the interface between amorphous Mg0.5Si0.5O0.91N0.39 and 4H-SiC was studied in ML-r²SCAN with hybrid band edges (remark: a learned potential made the glass; this method failed a lab check), where its electron barrier height equals 1.4 eV. Within ML-r²SCAN with hybrid band edges, the interface between amorphous Ta0.8Si0.2O1.6 and 4H-SiC (remark: a learned potential made the glass; this method failed a lab check) is found to have an electron barrier height of 0.4 eV. Within ML-r²SCAN with hybrid band edges, the interface between amorphous Pr0.6Ga0.4O1.5 and GaN (remark: a learned potential made the glass; this method failed a lab check; 4f levels left out) is found to have an electron barrier height of 1.3 eV. the interface between amorphous Ga0.7Sc0.3O1.5 and Si3Ge was studied in ML-r²SCAN with hybrid band edges (remark: a learned potential made the glass; this method failed a lab check), where its electron barrier height equals 0.4 eV. the interface between amorphous DyInS3 and Si was studied in ML-r²SCAN with hybrid band edges (remark: a learned potential made the glass; this method failed a lab check; 4f levels left out), where its electron barrier height equals 0.8 eV. Within ML-r²SCAN with hybrid band edges, the interface between amorphous Y0.6Mg0.4O1.7 and 4H-SiC (remark: a learned potential made the glass; this method failed a lab check) is found to have an electron barrier height of 0.2 eV. Within ML-r²SCAN with hybrid band edges, the interface between amorphous GaDyO3 and GaN (remark: a learned potential made the glass; this method failed a lab check; 4f levels left out) is found to have an electron barrier height of 1.0 eV. the interface between amorphous Pr0.6Sr0.4O1.3 and 4H-SiC was studied in ML-r²SCAN with hybrid band edges (remark: a learned potential made the glass; this method failed a lab check; 4f levels left out), where its electron barrier height equals -0.4 eV. amorphous Ti0.9La0.1O1.95 on 4H-SiC was studied in ML-r²SCAN with hybrid band edges (remark: a learned potential made the glass; this method failed a lab check), where its electron barrier height equals -0.4 eV. amorphous Ti0.8Si0.2O1.71N0.19 on 4H-SiC was studied in ML-r²SCAN with hybrid band edges (remark: a learned potential made the glass; this method failed a lab check), where its electron barrier height equals -0.2 eV. the interface between amorphous Ca0.5Ta0.5O1.5N0.17 and GaN was studied in ML-r²SCAN with hybrid band edges (remark: a learned potential made the glass; this method failed a lab check), where its electron barrier height equals 1.6 eV. Within ML-r²SCAN with hybrid band edges, amorphous LaSmO3 on 4H-SiC (remark: a learned potential made the glass; this method failed a lab check; 4f levels left out) is found to have an electron barrier height of -0.1 eV. the interface between amorphous Pr2O3 and Ge7Sn was studied in ML-r²SCAN with hybrid band edges (remark: a learned potential made the glass; this method failed a lab check; 4f levels left out), where its electron barrier height equals 2.9 eV. Within ML-r²SCAN with hybrid band edges, the interface between amorphous Ga0.6Ge0.4O1.7 and ML MoTe2 (remark: a learned potential made the glass; this method failed a lab check) is found to have an electron barrier height of -0.4 eV. Within ML-r²SCAN with hybrid band edges, the interface between amorphous Ba0.9B0.1O1.05 and GaN (remark: a learned potential made the glass; this method failed a lab check) is found to have an electron barrier height of 0.9 eV. Within ML-r²SCAN with hybrid band edges, the interface between amorphous Ta0.7Ga0.3Se2.2 and 4H-SiC (remark: a learned potential made the glass; this method failed a lab check) is found to have an electron barrier height of 0.4 eV. the interface between amorphous P0.9Y0.1O2.4 and 4H-SiC was studied in ML-r²SCAN with hybrid band edges (remark: a learned potential made the glass; this method failed a lab check), where its electron barrier height equals 4.6 eV. the interface between amorphous Nd0.8In0.2O1.29N0.14 and 4H-SiC was studied in ML-r²SCAN with hybrid band edges (remark: a learned potential made the glass; this method failed a lab check; 4f levels left out), where its electron barrier height equals -0.6 eV. Within ML-r²SCAN with hybrid band edges, amorphous Si0.9Y0.1O1.95 on Si (remark: a learned potential made the glass; this method failed a lab check) is found to have an electron barrier height of 2.9 eV. Within ML-r²SCAN with hybrid band edges, the interface between amorphous Sm0.7Mg0.3O1.35 and 4H-SiC (remark: a learned potential made the glass; this method failed a lab check; 4f levels left out) is found to have an electron barrier height of -0.2 eV. amorphous Hf0.7Ge0.3O1.45N0.36 on GaAs was studied in ML-r²SCAN with hybrid band edges (remark: a learned potential made the glass; this method failed a lab check), where its electron barrier height equals 1.6 eV. Within ML-r²SCAN with hybrid band edges, amorphous Y0.7Nd0.3O1.5 on InGaAs2 (remark: a learned potential made the glass; this method failed a lab check; 4f levels left out) is found to have an electron barrier height of 2.5 eV. Within ML-r²SCAN with hybrid band edges, the interface between amorphous Sr0.6Ta0.4O1.6 and GaN (remark: a learned potential made the glass; this method failed a lab check) is found to have an electron barrier height of 1.8 eV. amorphous Al0.8In0.2O1.5 on Si was studied in ML-r²SCAN with hybrid band edges (remark: a learned potential made the glass; this method failed a lab check), where its electron barrier height equals 0.4 eV.